Predictions of a model fitted to DFT

We ran ML-HSE06 on Sr4ZnRe2O12 (R-3m) and found that its estimated bandgap is 3.32 eV.

When Ca3Sn9As16Ir16 (P-4m2, No. 115) is calculated with ML-r²SCAN, the intraband plasma frequency is 2.25 eV.

We ran ML-r2SCAN with HSE06's shift on amorphous Si84Zr10B6 oxide (remark: a learned potential made the glass; this method failed a lab check) and found that its estimated optical band gap Eg from the Tauc plot is 6.28 eV.

When Mn2Rh3P (P63/mmc, No. 194) is calculated with ML-r²SCAN, the intraband plasma frequency is 3.00 eV.

When Sr8LaY7Si24 (P2/m, No. 10) is calculated with ML-r²SCAN, the estimated bandgap is 0.00 eV.

We ran an ML model of a dielectric-dependent hybrid + spin-orbit coupling on the Ca0.5Pb0.5Zr0.5Hf0.5O3/SrHfO3 heterojunction, pseudomorphic on KNbO3(001) (remark: this method failed a lab check) and found that its valence-band offset (Ca0.5Pb0.5Zr0.5Hf0.5O3 minus SrHfO3) is 1.53 eV.

When the Cu(100)/ML HfSe2 junction is calculated with ML-r2SCAN+rVV10, the work per unit area to rigidly separate the interface is 0.94 J/m^2.

When the point defect V_N in disodium cyanamide (Na2CN2) (I4/mmm, No. 139) is calculated with ML-r2SCAN with HSE06 band edges (remark: further charges may be stable), the E(0/+1) - E_VBM is 3.44 eV.

We ran ML-HSE06 on the (21-30) surface of CuSeCN (P63mc) (from the bulk band edges) and found that its ionization potential (IP) is 5.40 eV.

We ran ML-r2SCAN with HSE06 band edges on C on O's site in ZnAlON (Pmc21) (remark: further charges may be stable) and found that its E(0/+1) - E_VBM is 0.88 eV.

When Pd5In3/Si(110) is calculated with ML-r²SCAN, the interfacial energy is 0.30 J/m^2.

We ran ML-r²SCAN on Y2GaS4 (Pca21, No. 29) and found that its incompressibility is 64 GPa.